Approximate values from a learned model for known or invented materials

* CaAsS2 (space group P2_1/c): ML-hybrid DFT (HSE06) predicted band gap 1.4 eV
* Sr2Gd(FeO3)2Cl (space group P2_1/m): ML-r2SCAN and HSE06 static dielectric constant 19
* PtSe2(0001) (P-3m1)/HfSiO4(110) (I4_1/amd), fit 2: ML-r2SCAN+rVV10 with HSE06 band edges (remark: this method failed a lab check) electron Schottky barrier 2.7 eV
* PtPd3Ge4 (space group Pc): ML-DFT (r2SCAN) ρ(300 K) 23 micro-ohm cm
* Ni(001)/Al-terminated AlB2(0001) stack: ML-r2SCAN+rVV10 (remark: this method failed a lab check) work of interfacial separation per unit area 4.5 J/m^2
* Mg6ThO8 (space group P4/nmm): ML-r2SCAN+U and HSE06 high-frequency dielectric constant 3.3
* NbRu(101) (P4/mmm)/RbHgF3(110) (Pm-3m): ML-r2SCAN+rVV10 with HSE06 band edges (remark: this method failed a lab check) electron Schottky barrier 0.1 eV
* CuP4O11 (copper ultraphosphate) (space group P-1): ML-r2SCAN and HSE06 high-frequency dielectric constant 2.5